Surrogate-model predictions for real and hypothetical materials.

We ran ML-r2SCAN on TiCr24Ir3O48 (Pnma) and found that its Young's modulus E is 296 GPa.
We ran ML-r2SCAN+rVV10 on trigonal Al8Pt (P-31m) and found that its Young's modulus E is 110 GPa.
We ran ML-r2SCAN on tetragonal BaAgAl6 (P4/mmm) and found that its Young's modulus E is 101 GPa.
We ran ML-r2SCAN on cubic ordered Hf0.5Zr0.5Cr2 (F-43m) and found that its Young's modulus E is 142 GPa.